# Estimates from a network trained on simulations for real and hypothetical materials

Task: estimate the ML-r2SCAN shifted to the HSE06 gap result for In6ZnSi2S14 (Cc, no. 9).
Answer: onset of direct absorption at 1 per μm 2.84 eV